Surrogate-model predictions

4H-SiC in P63mc, B on C's site next to Sb on C's site by estimated HSE06 => binding energy associated with B_C(-1) + Sb_C(+1) → B_C–Sb_C(0) 0.63 eV
monoclinic HfO2, W_Hf substitutional defect in the first coordination shell of one As atom in place of a host O atom by ML-estimated HSE06 => complex binding energy, As_O(+3) + W_Hf(+2) → As_O–W_Hf(+5) -0.67 eV